Estimates for ideal, clean interfaces

B(101̄1) (R3̄m) on Li₂Se(111) (Fm3̄m) by ML-estimated r2SCAN+rVV10 → interfacial work of separation 1.07 J/m^2
P-6m2 MoP(10-10) on P213 RhSi(100) by ML-estimated r2SCAN+rVV10 → interfacial work of separation 2.51 J/m^2
interface between Ba(110) and MoN(101̄0) by ML-estimated r2SCAN+rVV10 (remark: this method has passed no lab check, and failed one on pairs that react) → interfacial work of separation 1.86 J/m^2
P6/mmm SrAg5(0001) on P4/mmm K2PdCl4(001) by ML-estimated r2SCAN+rVV10 (remark: this method failed a lab check: work of separation) → interfacial work of separation 1.06 J/m^2
CaSnF₆(011̄2) (R3̄) on MgRh₂O₄(111) (Fd3̄m) by ML-estimated r2SCAN+rVV10 → interfacial work of separation 0.9 J/m^2
Mo₂GaC(0001) (P6₃/mmc) on GaAs(111)B (F4̄3m) by ML-estimated r2SCAN+rVV10 (remark: this method failed a lab check: work of separation) → interfacial work of separation 3.52 J/m^2
P63/mmc Hf3Al3C5(0001) on I4/mcm CuAl2(110) by ML-estimated r2SCAN+rVV10 → interfacial work of separation 2.62 J/m^2
Mo₃B₂(110) (P4/mbm) on Na₃P(101̄0) (P6₃/mmc) by ML-estimated r2SCAN+rVV10 (remark: this method failed a lab check: work of separation) → interfacial work of separation 2.16 J/m^2
interface between Au(111) and Sr₂TiO₄(001) by ML-estimated r2SCAN+rVV10 (remark: this method failed a lab check: a work of adhesion's change between two substrates) → interfacial work of separation 0.81 J/m^2
Bi₃Se₄(0001) (R3̄m) on KPrO₂(101̄4) (R3̄m) by ML-estimated r2SCAN+rVV10 (remark: this method failed a lab check: work of separation) → interfacial work of separation 0.45 J/m^2
interface between Ce(111) and tetragonal zirconia-structured ZrO₂(101) by ML-estimated r2SCAN+rVV10 (remark: this method failed a lab check: a work of adhesion's change between two substrates) → interfacial work of separation 1.72 J/m^2
F-43m AlSb(100) on F-43m InP(110) by ML-estimated r2SCAN+rVV10 → interfacial work of separation 1.39 J/m^2